Machine-learning estimates, not calculations

Crystal, Method, Remark, Work of separation [J/m^2]
P6/mmm ZrB2(0001) on Fm-3m NaBr(110), estimated r2SCAN+rVV10, this method failed a lab check: work of separation, 0.8
I41/a BaWO4(101) on P-3m1 ZrS2(0001), estimated r2SCAN+rVV10, -, 0.26
Fm-3m BaF2(111) on C2/c ZrMo2O8(20-1), estimated r2SCAN+rVV10, -, 1.07
hexagonal Ti2GaC(0001) covered by tetragonal WSi2(001), estimated r2SCAN+rVV10, -, 4.84
orthorhombic Pd3Te2(010) covered by hexagonal TaSi2(10-10), estimated r2SCAN+rVV10, -, 3.03
hexagonal Zr(0001) covered by L12 HfIr3(111), estimated r2SCAN+rVV10, -, 5.31
hexagonal LaGa2(10-11) covered by L21 Co2FeAl(100), estimated r2SCAN+rVV10, -, 3.32
fluorite CaF2(111) covered by orthorhombic Pb3O4(110), estimated r2SCAN+rVV10, -, 0.3
rhombohedral Ca2PI(10-14) covered by hexagonal Ni3N(11-21), estimated r2SCAN+rVV10, this method failed a lab check: work of separation, 1.54
tetragonal La2O2Te(103) covered by hexagonal TaB2(10-12), estimated r2SCAN+rVV10, this method failed a lab check: work of separation, 1.64
I41/a CaMoO4(101) on I-42d ZnCN2(110), estimated r2SCAN+rVV10, -, 0.94
hexagonal MgB2(10-11) covered by monoclinic CuAl(11-2), estimated r2SCAN+rVV10, -, 2.57
rhombohedral InF3(01-12) covered by monoclinic Lu2WO6(100), estimated r2SCAN+rVV10, -, 1.8
Pm-3m Ba3SnO(100) on P63mc ZnO(11-20), estimated r2SCAN+rVV10, this method failed a lab check: work of separation, 1.71
tetragonal SrGa4(103) covered by fcc Ag(111), estimated r2SCAN+rVV10, -, 1.59
hexagonal VP(10-10) covered by hcp Tl(0001), estimated r2SCAN+rVV10, -, 1.11
cubic TaIr3(111) covered by fcc Pd(110), estimated r2SCAN+rVV10, -, 4.19
tetragonal Nb3Si2(111) covered by tetragonal PdHg(110), estimated r2SCAN+rVV10, -, 2.77
tetragonal PrOCl(001) covered by marcasite-type CuSe2(101), estimated r2SCAN+rVV10, this method failed a lab check: work of separation, 0.29
trigonal CaZn2P2(0001) covered by trigonal SrMg2N2(10-11), estimated r2SCAN+rVV10, -, 0.88
Fd-3m C(111) on P4bm Ba2TiSi2O8(100), estimated r2SCAN+rVV10, -, 1.47
cubic PbTe(100) covered by cubic ZrIr3(110), estimated r2SCAN+rVV10, this method failed a lab check: work of separation, 2.44
I-42d SiO2(001) on I-4 ZnGa2Se4(100), estimated r2SCAN+rVV10, -, 1.02
Heusler Co2FeSi(110) covered by cubic LaMg(110), estimated r2SCAN+rVV10, -, 3